Estimates, from a fitted model

For each compound: ML-estimated melting point [kelvins]; ML-estimated highest phonon frequency [wavenumbers]; ML-estimated polycrystalline bulk modulus [GPa]
TbTi2 | 1553, 221, 70
S2Zn17 (space group No. 166) | 866, 265, 74
Lu3Ga5O12 (space group Ia-3d) | 2115, 782, 182
Cu0.999Tm0.001SeO4 | 857, 938, 54
Re2Tb | 2641, 244, 203
CsI5Sn2 | 645, 130, 12.0
CaGa6 | 730, 251, 58
IrB2 | 1765, 836, 311